Surrogate-model predictions

crystal	space group	system	functional	remark	result
SnAl2As2	P21/c, no. 14	-	ML-r2SCAN+rVV10	-	lateral contraction ratio ν 0.263
SrSiF5	P21/c, no. 14	-	ML-r2SCAN+U shifted to the HSE06 gap	-	Abbe value 74
LiInSeS	Pmc21	-	ML-r2SCAN	-	specific heat at constant volume at 298 K 0.389 J g⁻¹ K⁻¹
KTc(SO4)2	R-3	-	ML-r2SCAN + spin-orbit coupling	-	CB spin-splitting coefficient α 0.0000 eV Å
AuCu3Ba2Sb4	P-4m2, no. 115	-	ML-r2SCAN	-	average interband ε₂ between 800 and 2500 nm 15.5
Na5CoSe2W	P4/mmm, no. 123	-	ML-r2SCAN	-	effective mass of electrons in the (001) plane 0.95 m0
CrMg4O6	R-3c, no. 167	-	ML-r2SCAN	-	phonon free energy Fph(50 K) 72.2 meV per atom
CuIrNa2H6	P-3m1, no. 164	-	ML-r2SCAN	-	r²SCAN energy gap without spin-orbit interaction 1.56 eV
ScVO4 (scandium vanadate)	I41/amd, no. 141	Va_{V} defect	ML-r2SCAN with HSE06 band edges	further charges may be stable	E_CBM - E(0/-1) 1.69 eV
AlAu2TaCa	I-4m2, no. 119	-	ML-r2SCAN	-	imaginary part of the dielectric constant at a wavelength of 633 nm 19.4
Si6Ni2Ga	Immm, no. 71	-	ML-r2SCAN	-	imaginary part of the interband dielectric function at 2 eV 14.3
KLuS2	R-3m	-	ML-DD-r2SCANH with spin-orbit coupling	-	difference between the lowest direct and fundamental band gaps (E_dir − Eg) in DD-r2SCANH 0.903 eV
V8CrSc7O32	C2, no. 5	-	ML-r2SCAN	-	first-moment Debye temperature 772 K
Ni2MgEr2	P222, no. 16	-	ML-r2SCAN	-	solar absorptance αs (opaque) 36.7 %
Co3Fe3USi6	P63/mmc, no. 194	-	ML-r2SCAN	-	width of the hyperbolic frequency range 0.000 eV
PO2	P212121, no. 19	at 300 K	ML-r2SCAN	-	lattice contribution to the thermal conductivity 2.35 W/(m·K)